Machine-learning estimates for possibly hypothetical materials:

## ScHf2Ni9 (P4/mmm, No. 123)
ML-r2SCAN results
G-modulus: 92 GPa

## Zr12Co2As17F (P-6)
ML-r2SCAN results
G-modulus: 61 GPa

## Lu2ZrFe6Ge3 (P-4m2, No. 115)
ML-r2SCAN results
G-modulus: 50 GPa

## ThMgMnGe2Au4 (Fm-3m, No. 225)
ML-r2SCAN results
G-modulus: 22.9 GPa